Surrogate-model predictions

According to ML-estimated HSE, Ca on Al's site next to Fe on Al's site in α-Al2O3 in R-3c (remark: shallow levels aren't counted) has a (+1/0) CTL above the VBM of 0.97 eV.
According to estimated HSE, the (B(In) + Si(O)) complex in bixbyite In2O3 (remark: shallow levels aren't counted) has a (+2/0) CTL above the VBM of 2.45 eV.
At the ML-HSE level, Li on Ge's site next to interstitial F in α-quartz GeO2 in P3121 (remark: shallow levels aren't counted) shows a (-3/-4) CTL above the VBM of 4.37 eV.
At the surrogate HSE level, the (Fe(Si) + Si(O)) complex in alpha-quartz SiO2 (remark: shallow levels aren't counted) shows a (0/-1) CTL above the VBM of 4.8 eV.
According to ML-estimated HSE, As on O's site next to Nb on Si's site in Si2N2O in Cmc21 (remark: shallow levels aren't counted) has a (0/-1) CTL above the VBM of 4.39 eV.
At the estimated HSE level, the (Cd(Be) + Mg(Be)) complex in bromellite (BeO) (remark: shallow levels aren't counted) shows a (+1/0) CTL above the VBM of 1.38 eV.
According to ML-HSE, the (W(Hf) + Y(Hf)) complex in polar orthorhombic HfO2 in Pca21, orthorhombic (remark: shallow levels aren't counted) has a (0/-1) CTL above the VBM of 3.68 eV.
According to ML-HSE, the (As(N) + Na(i)) complex in GaN (remark: shallow levels aren't counted) has a (+2/+1) CTL above the VBM of 0.02 eV.
At the ML-estimated HSE level, the (Li(In) + K(i)) complex in InGaZnO4 in P2/m, monoclinic (ordered alloy) (remark: shallow levels aren't counted) shows a (+1/0) CTL above the VBM of 0.4 eV.
According to estimated HSE, the (Sc(Hf) + Sc(Zr)) complex in ordered Hf0.5Zr0.5O2 in Pc, monoclinic (ordered alloy) (remark: shallow levels aren't counted) has a (+2/+1) CTL above the VBM of 0.43 eV.
According to surrogate HSE, In on Zn's site next to interstitial Mn in wurtzite ZnO in P63mc (remark: shallow levels aren't counted) has a (+3/+2) CTL above the VBM of 1.02 eV.
At the surrogate HSE level, Cu on Ga's site next to interstitial Li in beta-Ga2O3 in C2/m (remark: shallow levels aren't counted) shows a (+2/+1) CTL above the VBM of 0.23 eV.